Si(100) [Fd-3m] covered by Ta₂Ni(110) [I4/mcm], fit 3
functional: ML-r2SCAN+rVV10
remark: this method failed a lab check
work of separation W_sep: 4.39 J m-2

BaTm₂Zr₃O₁₀(11-20) surface (space group R3m)
functional: ML-r2SCAN
remark: 4f levels left out
valence band maximum below the vacuum level: 5.59 eV

Sb₃AsS₆ (space group Cmc2₁)
functional: ML-r2SCAN+rVV10
m_h*: 1.70 m_0

RbCd₂NCl₂ (space group P-3m1)
functional: ML-r2SCAN+rVV10
shear modulus of elasticity: 17.7 GPa

Ba7CdPb6Ti2O24 (space group R3)
functional: ML-HSE06
heat of formation: -1.95 eV per atom

Cu8In (space group P-31m), (11-22) surface
functional: ML-r2SCAN
workfunction: 4.51 eV

glassy Hf₀.₅₅Te₀.₄₅
functional: ML-r2SCAN
remark: a learned potential made the glass
static dielectric constant: 18.9

Ta3TiPt2Bi3 (space group Imm2)
functional: ML-r2SCAN
shear modulus of elasticity: 55 GPa

glassy silicon magnesium yttrium oxynitride (Si₀.₅₆Mg₀.₃₅Y₀.₀₉O₁.₁₆₇N₀.₂₉₂)
functional: an ML model of a learned potential
dens.: 2.97 g/cm³

Sc₄SiS₃ (space group I4/mmm)
functional: ML-r2SCAN
K_0: 98 GPa

CoPt7Pb4Sb12 (space group R-3), (01-12) surface
functional: an ML model of the study of adsorption in HSE06 (starting from r2SCAN's structures)
adsorption energy E_ads of O at the HSE06 level: 1.12 eV

Ca₄SbBr₅ (space group C2/m)
functional: ML-r2SCANh
static k value: 8.1

amorphous As62Y26Sc12 oxide
functional: ML-HSE06
remark: a learned potential made the glass
estimated bandgap with tail states: 4.80 eV

AlAs₀.₆₈₇₅Sb₀.₃₁₂₅/MgSe interface (substrate: In₀.₅₆₂₅Ga₀.₄₃₇₅P(001))
functional: ML-HSE06 with spin–orbit coupling
remark: this method failed a lab check
hole barrier from the first layer into the second layer: 2.02 eV

BaHf₀.₇₅Ti₀.₂₅O₃/BaSnO₃ interface (substrate: BaSnO₃(001))
functional: an ML model of a dielectric-dependent hybrid with spin–orbit coupling
remark: this method failed a lab check
electron barrier from the first layer into the second layer: -1.68 eV

a-SiO₂–MgTa interface
functional: ML-r2SCAN
remark: a learned potential made the glass
unrelaxed W_ad: 1.28 J m-2

PaH5 (space group I4/m)
functional: ML-r2SCAN+rVV10
average electron effective mass: 1.48 m_0

β-Al0.75In0.25GaO3/β-Al1.5Ga0.5O3 on β-Al0.5In0.25Ga1.25O3(010)
functional: an ML model of a dielectric-dependent hybrid with spin–orbit coupling
remark: this method failed a lab check
electron barrier from the first layer into the second layer: 0.92 eV

glassy In₀.₅₃Ga₀.₁₉Zn₀.₁₆Si₀.₁₂Ox
functional: ML-r2SCAN+rVV10
remark: a learned potential made the glass
dens.: 5.87 g/cm³

SrMg₂P₂ (space group P-3m1), P vacancy (VP)
functional: ML-DD-RSH-CAM
remark: further charges may be stable
ε(+1/0) − E_v: 2.24 eV

TiGe(1 1 0) surface (space group P2₁3)
functional: ML-RPBE
adsorption energy of CO calculated with the RPBE functional: -1.11 eV

RbTlCu₂S₂ (space group P-1), 300 K
functional: ML-r2SCAN+rVV10
lattice thermal conductivity without isotope scattering: 0.57 W/m·K

NaHfZr₄N₂O₃ (space group P6₃/mmc)
functional: ML-r2SCAN
shear modulus of elasticity: 99 GPa

Hf₂Si₆GeN₁₂ (space group P2₁/c)
functional: ML-HSE06
estimated E_g: 3.72 eV